ML-estimated elastic constant c11 of dititanium monoxide (Ti2O) at 300 K: 325 GPa